Machine-learning estimates for known or invented materials (not calculations).

Task: estimate the ML-DFT (r2SCAN) result for vanadium hemicarbide in Pbcn, No. 60.
Answer: electron-phonon resistivity at 300 K 51 μΩ-cm